# Values estimated by a neural network

ordered Sn0.6Si0.4HfO4 (#3) was studied in ML-r2SCAN, where its estimated bandgap energy equals 4.04 eV.
Within ML-r2SCAN, amorphous Ca0.52Bi0.48Ox (remark: a learned potential made the glass) is found to have a static relative permittivity of 17.7.
Within ML-r2SCAN+rVV10, Im-3m W(100) on Aem2 Bi2TeO5(100) (remark: this method failed a lab check) is found to have a work per unit area to separate the interface into two free surfaces of 3.41 J/m2.
Within ML-r2SCAN+rVV10, CaBi2Se4 (Cmcm) (remark: without LO-TO splitting) is found to have an ω_max(Γ) of 213 cm^-1.
Within ML-r2SCAN+rVV10, Pb3S (#193) is found to have a heat of formation of -0.23 eV atom⁻¹.
Th3As2N2 (Pbcn) was studied in ML-r2SCAN, where its conduction-band effective mass equals 0.50 m0.
Within ML-r2SCAN+rVV10, without spin-orbit coupling, over all directions, rock-salt sodium hydride is found to have a conduction-band effective mass of 0.45 m0.
Within ML-r2SCAN+rVV10 with HSE06 band edges, an Al(100)/Y2GeO5(110) Schottky contact (remark: this method failed a lab check) is found to have a ΦBn of 1.22 eV.
Within an ML model of the study of a defect (r2SCAN, against HSE06's band edges), interstitial hydrogen (H_i) in SrBeZn2As3 (#12) (remark: further charges may be stable) is found to have a defect formation energy E_f (EF at midgap, most favorable chemical potentials) of 1.31 eV.
Within ML-r2SCAN, Y6ZnAl (#139) is found to have a heat of formation of -0.17 eV atom⁻¹.
Within ML-r2SCAN, a neutral missing palladium atom (v_Pd) in Mg2PdGa (#194) (under palladium-rich conditions) is found to have an E_form of 2.46 eV.
Within ML-r2SCAN, Rb2IrH4 (P42/mnm) is found to have a conduction-band effective mass of 1.36 m0.
Sm4Si2O7S3 (I41/amd) was studied in ML-r2SCANh, where its heat of formation equals -3.19 eV atom⁻¹.
the AlxGa1−xAs (x = 0.125)/In0.8125Ga0.1875As0.9375P0.0625 heterojunction grown on InP(001) was studied in ML-HSE06+SOC (remark: this method failed a lab check), where its barrier height for electrons going from Al0.125Ga0.875As to In0.8125Ga0.1875As0.9375P0.0625 equals -0.42 eV.
Within ML-HSE06, Be2SiON2 (I-4m2) is found to have an estimated bandgap energy of 5.53 eV.
Within ML-r2SCAN, Sc3Co (#62) is found to have a free-carrier plasma frequency of 1.47 eV.